Values estimated by a neural network (not calculations)

With ML-r²SCAN+rVV10, we obtain for the MgB-terminated MgB2 (10−14)–Bi (0001) interface (remark: this method failed a lab check) a work of separation of 0.88 J/m². With ML-r²SCAN+rVV10, we obtain for the Ni2BiTe2 bilayer (remark: this method failed a lab check) a work of separation of 0.443 J/m². With ML-r2SCAN, we obtain for a (210)-oriented surface of lanthanum magnesium telluride (La6Mg23Te) (Fm-3m, no. 225) a work function of 3.35 eV. With an ML model of the study of a defect (r²SCAN+rVV10, against HSE06's band edges, with one trapped carrier's self-interaction removed), we obtain for an Al substitutional on Zn in ordered Mg0.8Zn0.2Se (R3m, no. 160) (remark: further charges may be stable) a defect's formation energy in mid-gap, under the growth that favours it of -0.41 eV. Calculations on paired Bi-on-Te and Te-on-Bi antisites in Bi2TeO6 (Pc, no. 7) (charge: 0) with ML-r2SCAN yield an energy to exchange two nearby atoms of 2.37 eV. With ML-r²SCAN+rVV10 with HSE06 band edges, we obtain for the ML Bi2Se3/Ir (100) interface (remark: this method failed a lab check) an electron barrier of -0.50 eV. Calculations on LiBa(CO2)3 (R3, no. 146) with ML-HSE06 yield a predicted band gap of 5.06 eV. With ML-PBEsol, we obtain for CoNi2Au2IrPt4 (P4/n) a shear modulus of 77 GPa.